| Formula | Space group | Case | Method | Remark | Result |
|---|---|---|---|---|---|
| rhombohedral Ir₃ZnB | R3̄m | - | ML-r2SCAN | - | incompressibility 253 GPa |
| orthorhombic HgH₄TeO₆ | Pna2₁ | (100) surface | ML-r2SCAN+rVV10 | - | surface energy 0.55 J/m² |
| GaAsP (18.75% P)/AlP heterojunction, strained to AlP (110) | - | - | ML-HSE06+SOC | this method failed a lab check | hole barrier from GaAs₀.₈₁₂₅P₀.₁₈₇₅ into AlP 1.26 eV |
| orthorhombic Fr₆Y₂ZnAs₂Se₇ | Pnma | - | ML-r2SCAN+rVV10 | without LO-TO splitting | top zone-centre optical mode 288 1/cm |
| YGa2 on diamond(110) | - | - | ML-r2SCAN with HSE06 band edges | this method failed a lab check | electron injection barrier 4.14 eV |
| rhombohedral Ba₃SrPtO₆ | R3̄c | evaluated at temperature T = 300 K | ML-r2SCAN | - | isotope-pure lattice thermal conductivity (LTC) 4.6 W/(m K) |
| Ba2Sc3Te | P4/mmm | - | ML-r2SCAN | - | plasma frequency ωp 2.04 eV |
| Ba2U3Pa3Re2S6 | Amm2 | - | ML-r2SCAN+rVV10 | - | estimated band gap 0.00 eV |
| rhombohedral BiAlO₃ (112̄0)/CdSb-type ZnAs (010) interface | - | - | ML-r2SCAN+rVV10 with HSE06 band edges | - | hole barrier from BiAlO₃ into ZnAs -2.80 eV |
| Ga15Bi | P21/m | - | ML-r2SCAN | - | plasma frequency ωp 6.36 eV |
| monoclinic Zr₃Zn₂Al₄ | C2/m | - | ML-r2SCAN | - | plasma frequency ωp 3.37 eV |
| monoclinic CoMnCrO₄ | C2/m | - | ML-r2SCAN | - | static εr 11.7 |
| TiP on diamond(001) | - | - | ML-r2SCAN with HSE06 band edges | this method failed a lab check | electron injection barrier 3.99 eV |
| rhombohedral PtSe₂ | R3̄m | - | ML-HSE06+D3 | without LO-TO splitting | top zone-centre optical mode 243 1/cm |
| orthorhombic Nb₃P₂ | Pnma | - | ML-r2SCAN | - | elastic shear modulus 103 GPa |
| amorphous Hf60Sc31Al9 oxide | - | - | ML-r2SCAN+rVV10 | a learned potential made the glass | mass per unit volume 7.48 g/cm^3 |
| cubic Be₉Co₁₅Ni₆C₅ | Fd3̄m | - | ML-r2SCAN, quasi-harmonic to first order | - | r2SCAN-calculated average linear thermal expansivity at T = 300 K 9.5 ppm/K |
| F-43m CuI(100) on Fm-3m Rb2Se(110) | - | - | ML-r2SCAN+rVV10 with HSE06 band edges | - | hole barrier from CuI into Rb₂Se 0.52 eV |
| triclinic CoV(PO₄)₂F₂ | P1̄ | - | ML-r2SCAN+U | - | electron effective mass m* 3.4 m₀ |
| monoclinic Co₂MnSe₄ | Cm | - | ML-r2SCAN | - | plasma frequency ωp 1.29 eV |
| R-3m CdCN2(01-12) on P63/mmc MoTe2(0001) | - | - | ML-r2SCAN+rVV10 with HSE06 band edges | - | hole barrier from CdCN₂ into MoTe₂ -0.33 eV |
| tetragonal Sr₂SiPt₄As₃ | P4̄m2 | - | ML-r2SCAN | - | incompressibility 117 GPa |
| tetragonal NiSr₇W₈O₃₂ | P4̄ | - | ML-r2SCAN, quasi-harmonic to first order | - | r2SCAN-calculated average linear thermal expansivity at T = 300 K 11.3 ppm/K |
| bcc Na (110)/rhombohedral RbSmSe₂ (112̄0) | - | - | ML-r2SCAN+rVV10 | this method failed a lab check | work of separation per unit area 0.47 J/m² |